# Surrogate-model predictions for real and hypothetical materials (not first-principles results)

With ML-r²SCAN, we obtain for Mn3Ba on an a-Al2O3 substrate, interfacial oxygen 7 nm⁻² (remark: a learned potential made the glass; this method failed a lab check) an effective work function of 3.4 eV.
With ML-r²SCAN, we obtain for crystalline Ni3Pt on an a-HfO2 substrate (remark: a learned potential made the glass; this method failed a lab check) an effective work function of 4.8 eV.
With ML-r²SCAN, we obtain for Tl3Ag on an a-SiO2 substrate (remark: a learned potential made the glass; this method failed a lab check) an effective work function of 3.7 eV.
With ML-r²SCAN, we obtain for Ru3Lu on an a-Al2O3 substrate (remark: a learned potential made the glass; this method failed a lab check) an effective work function of 3.9 eV.
Calculations on RhTi on an a-Al2O3 substrate, interfacial oxygen 7 nm⁻² with ML-r²SCAN (remark: a learned potential made the glass; this method failed a lab check) yield an effective work function of 4.6 eV.
With ML-r²SCAN, we obtain for largely disordered HfLa on an a-Al2O3 substrate (remark: a learned potential made the glass; this method failed a lab check) an effective work function of 3.3 eV.
With ML-r²SCAN, we obtain for crystalline Ti3Ir on amorphous Al2O3 (remark: a learned potential made the glass; this method failed a lab check) an effective work function of 3.9 eV.
Calculations on Zn3Sb on an a-ZrO2 substrate, interfacial oxygen 2 nm⁻² with ML-r²SCAN (remark: a learned potential made the glass; this method failed a lab check) yield an effective work function of 4.2 eV.
Calculations on crystalline W3Cr on an a-Al2O3 substrate with ML-r²SCAN (remark: a learned potential made the glass; this method failed a lab check) yield an effective work function of 4.3 eV.
Calculations on Si3Ta on amorphous HfSiO4 with 7 O/nm² between them with ML-r²SCAN (remark: a learned potential made the glass; this method failed a lab check) yield an effective work function of 4.2 eV.
Calculations on Co3In on an a-SiO2 substrate with ML-r²SCAN (remark: a learned potential made the glass; this method failed a lab check) yield an effective work function of 4.1 eV.
Calculations on Re3Os on an a-ZrO2 substrate with ML-r²SCAN (remark: a learned potential made the glass; this method failed a lab check) yield an effective work function of 4.3 eV.
Calculations on Cd on an a-Al2O3 substrate with ML-r²SCAN (remark: a learned potential made the glass; this method failed a lab check) yield an effective work function of 3.8 eV.
Calculations on crystalline AuTc on amorphous HfO2 with ML-r²SCAN (remark: a learned potential made the glass; this method failed a lab check) yield an effective work function of 4.6 eV.
Calculations on crystalline Ta3NbC4 on an a-ZrO2 substrate with ML-r²SCAN (remark: a learned potential made the glass; this method failed a lab check) yield an effective work function of 3.9 eV.
Calculations on crystalline MoNiC2 on an a-ZrO2 substrate, interfacial oxygen 7 nm⁻² with ML-r²SCAN (remark: a learned potential made the glass; this method failed a lab check) yield an effective work function of 4.5 eV.
With ML-r²SCAN, we obtain for crystalline W3TaN4 on an a-HfO2 substrate, interfacial oxygen 7 nm⁻² (remark: a learned potential made the glass; this method failed a lab check) an effective work function of 5.2 eV.
With ML-r²SCAN, we obtain for Zr3Sc on an a-Al2O3 substrate (remark: a learned potential made the glass; this method failed a lab check) an effective work function of 3.6 eV.
Calculations on largely disordered PdSb on an a-HfO2 substrate with ML-r²SCAN (remark: a learned potential made the glass; this method failed a lab check) yield an effective work function of 4.8 eV.
With ML-r²SCAN, we obtain for crystalline BeC on an a-ZrO2 substrate (remark: a learned potential made the glass; this method failed a lab check) an effective work function of 3.8 eV.
With ML-r²SCAN, we obtain for GaZr on an a-SiO2 substrate (remark: a learned potential made the glass; this method failed a lab check) an effective work function of 4.0 eV.
Calculations on TcTi on amorphous HfO2 with 7 O/nm² between them with ML-r²SCAN (remark: a learned potential made the glass; this method failed a lab check) yield an effective work function of 4.2 eV.
Calculations on crystalline NbVN2 on amorphous HfO2 with 4.5 O/nm² between them with ML-r²SCAN (remark: a learned potential made the glass; this method failed a lab check) yield an effective work function of 5.1 eV.
With ML-r²SCAN, we obtain for crystalline MoAlN2 on an a-HfSiO4 substrate, interfacial oxygen 7 nm⁻² (remark: a learned potential made the glass; this method failed a lab check) an effective work function of 5.2 eV.